About these data: all values are estimated by a machine-learned model of the named method and are neither calculated nor measured. Some random noise has been added.

Within estimated HSE06 hybrid DFT, the binding energy for neutral defects (positive = bound) for the silver-palladium pair (AgGe–PdSi) in zinc blende Si₀.₅Ge₀.₅ (F-43m, No. 216, atomically ordered alloy) comes to 0.57 eV.
Result for a single ZnBeV defect in diamond cubic Si (Fd-3m), estimated HSE06 hybrid DFT level, total binding energy (fully separated minus clustered, neutral charge states throughout): about 3.2 eV.
The work of separation (relaxed separated slabs minus the joined interface, per unit area, with the impurity on its preferred side) that estimated r2SCAN+rVV10 assigns to tungsten(110)/tugarinovite-type tungsten dioxide (111) with 13.7 atoms of Cr per square nanometre between film and substrate (remark: this method has passed no lab check, and failed one on pairs that react) is 3.3 J m-2.
With estimated r2SCAN meta-GGA, the film-substrate work of separation (including relaxation, with the impurity remaining on the surface where it is more stable) for nickel monoaluminide (110) deposited over C impurities at 1.3e15 cm⁻² on molybdenum disilicide-type molybdenum disilicide (001) (remark: not checked against measurements) is 0.67 J m-2.
If you need the stepwise interstitial binding energy for interstitial Pt held at a vacant site bordered by one In in substitutional positions in silicon-I (remark: all defects neutral), estimated HSE06 hybrid DFT gives 4.00 eV.
Using estimated HSE06 hybrid DFT, we find that the complex binding energy (isolated defects minus complex) for neutral pair from neutral constituents for F at an interstitial site paired with a Sc atom occupying a Si lattice site in alpha-quartz silica (P3221, trigonal) is about 1.1 eV.
The estimated r2SCAN+rVV10 data give the relaxed adhesion energy (work per area to split the interface, minimized over which surface keeps the impurity) for an interface holding B at 6.7 atoms per nm² between CuZn(110) and N-terminated tantalum nitride (0001) (tungsten carbide type) (remark: this method has passed no lab check, and failed one on pairs that react) as about 1.38 J m-2.
For the Mo_Al-Zn_i associate in zincblende AlAs, the estimated HSE06 hybrid DFT binding energy (positive if they attract) (between neutral defects) is about 0.7 eV.
Going by estimated r2SCAN meta-GGA, the work of adhesion (energy per area to part the interface into relaxed surfaces, leaving the impurity where the energy is lower) for a film of copper(001) on C-terminated tungsten carbide-type tungsten carbide (0001) with 9.8 atoms of N per square nanometre at the interface (remark: not checked against measurements) should be about 2.45 J m-2.
With estimated r2SCAN+rVV10, the interfacial work of separation (both surfaces relaxed, impurity retained by the one that binds it more strongly) for an interface holding 6.1 Mg atoms per square nanometre between indium(101) and rutile-type magnesium fluoride (110) (remark: this method failed a lab check: a work of adhesion's change between two substrates) is 0.5 J m-2.
The estimated r2SCAN meta-GGA number for the segregation energy (minimum dopant energy over interface sites minus its energy within the semiconductor) of the Ni interstitial at the interface that silicon(001) forms with lanthanum tristannide (remark: an idealized interface) is -1.5 eV.
The estimated r2SCAN meta-GGA prediction for the relaxed adhesion energy (work per area to split the interface, minimized over which surface keeps the impurity) of CuAu(101)/rock salt-type lithium fluoride (001) with 0.25 ML of Cr between film and substrate (remark: not checked against measurements) is about 0.7 J m-2.
The table lists the estimated r2SCAN meta-GGA relaxed work of separation (impurity left on the energetically preferred surface) for cadmium(0001) deposited over an amount of O equivalent to 0.40 ML on litharge-type tin monoxide (001) (remark: not checked against measurements) as about 0.6 J m-2.
Next is one Fe atom in an interstitial position located at the silicon(110)/niobium dihydride boundary (remark: an idealized interface), where estimated r2SCAN meta-GGA puts the segregation energy (best interface site versus semiconductor bulk, negative values favour pile-up) at -2.0 eV.
We consider a barium–gold defect pair (Ba(Ge)–Au(i)) in zinc-blende SiGe (No. 216, atomically ordered alloy), for which the estimated HSE06 hybrid DFT binding energy of the complex (positive means attraction) for neutral defects is about 2.7 eV.
Estimated r2SCAN+rVV10 predicts the separation energy per unit area (after relaxation, impurity kept on the side that minimizes the energy) for B-terminated aluminium diboride-type zirconium diboride (0001) covered first with S at an areal density of 2.6 nm^-2 and then with lead(111) (remark: this method has passed no lab check, and failed one on pairs that react) to be about 1.8 J m-2.
The entry for an overlayer of tin(100) on rutile-type tin dioxide (101) with 9.2 atoms/nm² of H at the buried interface (remark: not checked against measurements) records the estimated r2SCAN meta-GGA interfacial work of separation (both surfaces relaxed, impurity retained by the one that binds it more strongly) as about 0.2 J m-2.
